Estimates, from a fitted model

Columns: ML-estimated band gap [eV]; ML-estimated melting point [K]; ML-estimated Debye temperature [K]
MgSnSb2 | 0.69, 786, 220
Cd2As3O | 0.89, 1030, 210
InBr0.1F2.9 | 5.46, 1199, 260
InGaNi2O5 | 2.83, 1997, 480
CdSiSb2 [Pna21] | 0.98, 835, 230
BaNdZnS3 | 2.65, 1535, 270
Ca2AlIO3 | 5.17, 1736, 370
Ba4Mg3SiN6 | 2.31, 1416, 320
Cs6Sn2Se7 | 2.36, 1019, 120
CsTcO4 | 3.77, 816, 170
Si0.06Ge0.94 | 0.78, 1000, 370
ZnCd3(SBr2)2 | 2.98, 935, 170
Cd0.96Cu0.04Te | 1.47, 1221, 160
CuHf1.94Ti0.06S4 | 1.09, 1721, 260
RbDyGeS4 | 3.12, 1302, 210
Na2.95K0.05P | 1.38, 1066, 350
In0.9Ga0.1CuSe2 | 1.06, 1201, 230
In0.92Ga0.08CuSe2 | 1.05, 1203, 230
Na2Pb3C3O9F2 | 4.33, 1065, 280
Na3CuSeO4F3 | 3.02, 891, 350
Sr2.95Eu0.05Al2O6 | 5.53, 1960, 470
Zn0.05Be2.95Si6Al2O18 [P6/mcc, no. 192] | 8.90, 1941, 800
AlSb2 [Pbam, no. 55] | 0.60, 882, 240
GeSb | 0.63, 716, 220
Ba1.3Eu0.001Br0.699I [Pnma] | 2.14, 1055, 140
NbNaS3 | 1.38, 1075, 260
GeS0.43Se0.57 | 1.33, 866, 240
TeC2Sn3I2Br18 | 2.35, 406, 110
Gd4LaSbS9 [Aea2, no. 41] | 2.04, 1591, 270
ScVMo2O8 | 1.06, 1592, 450
TaK3Te4 | 1.87, 1018, 120
Na2Si2Hg3Se8 | 2.27, 868, 160